ML estimates for known or invented materials.

We ran ML-r2SCAN meta-GGA on trigonal TlRu(PO4)2 (P-3) and found that its electron effective mass m* is 3.8 m_e.
We ran ML-r2SCAN meta-GGA on triclinic Cs3Na2Zr6H4N11 (P-1) and found that its electron effective mass m* is 1.54 m_e.
We ran ML-r2SCAN meta-GGA on orthorhombic Sm2S3 (Pnma) and found that its electron effective mass m* is 0.45 m_e.
When monoclinic Mg6Se5S (C2/m) is calculated with ML-r2SCAN+rVV10, the electron effective mass m* is 0.32 m_e.
We ran ML-r2SCAN+rVV10 on orthorhombic O14H22N2In (Cmcm) and found that its electron effective mass m* is 1.50 m_e.
When triclinic SnSb2Se5 (P1) is calculated with ML-r2SCAN+rVV10, the electron effective mass m* is 0.62 m_e.
When orthorhombic TlZnNaF6 (Imma) is calculated with ML-r2SCAN meta-GGA, the electron effective mass m* is 0.66 m_e.
When monoclinic NaPtF7 (P21/c) is calculated with ML-r2SCAN meta-GGA, the electron effective mass m* is 26.0 m_e.
When triclinic Fe7O4(NbO4)4 (P-1) is calculated with ML-r2SCAN+U, the electron effective mass m* is 13.0 m_e.
When monoclinic CuIn2F8 (C2/m) is calculated with ML-r2SCAN meta-GGA, the electron effective mass m* is 6.2 m_e.
When hexagonal InGa3S5 (P63/m) is calculated with ML-r2SCAN+rVV10, the electron effective mass m* is 0.64 m_e.
When orthorhombic Rb6Sn2S7 (P212121) is calculated with ML-r2SCAN meta-GGA, the electron effective mass m* is 0.42 m_e.
We ran ML-r2SCAN+rVV10 on BaLi4ZnBi8O24 (P1) and found that its electron effective mass m* is 0.41 m_e.
When orthorhombic LiBaScO3 (Cmcm) is calculated with ML-r2SCAN meta-GGA, the electron effective mass m* is 0.81 m_e.
We ran ML-r2SCAN+rVV10 on BaCa2Sb6Te4Se8 (P-1) and found that its electron effective mass m* is 0.261 m_e.
We ran ML-r2SCAN+rVV10 on K6Li2AgB3Cl18 (R-3m) and found that its electron effective mass m* is 0.76 m_e.